# Values estimated by a neural network for known or invented materials

Within ML-r2SCAN, InGaMo<sub>4</sub>S<sub>9</sub> (No. 216) is found to have an electron effective mass of 1.3 m_e.
Sr<sub>3</sub>Ge<sub>4</sub>As<sub>4</sub>Se<sub>6</sub>O<sub>7</sub> (No. 164) was studied in ML-HSE06 with spin-orbit coupling where it matters, where its electron effective mass equals 0.4 m_e.